Surrogate-model predictions for real and hypothetical materials

formula & space group & theory & valence spin splitting [meV] \\
\hline
MgSb4Se7 & #164 & ML-r2SCAN + SOC & 0.0 \\
rubidium silver aluminum fluoride (Rb2AgAl3F12) & #166 & ML-r2SCAN + SOC & 0.0 \\
radium calcium scandium fluoride (RaCaSc2F10) & #139 & ML-r2SCAN + SOC & 0.0 \\
rubidium thorium titanium phosphide (Rb11Th3TiP9) & #4 & ML-r2SCAN + SOC & 0.8 \\
Fr2Mg4Br5Cl5 & #63 & ML-r2SCAN + SOC & 0.0 \\
K2TcBr4Cl2 & #12 & ML-r2SCAN + SOC & 0.0 \\
BaSc2S4 & Pnma & ML-r2SCAN + SOC & 0.0 \\
cesium beryllium scandium chloride (CsBeScCl6) & #149 & ML-r2SCAN + SOC & 5.3 \\
NaCrSeS & #24 & ML-r2SCAN + SOC & 3.3 \\
AgH20AuC15O4 & #2 & ML-r2SCAN + SOC & 0.0 \\
Ge11H8AgN5O3 & #2 & ML-r2SCAN + SOC & 0.0 \\
rubidium thallium telluride (RbTlTe2) & #140 & ML-r2SCAN + SOC & 0.0 \\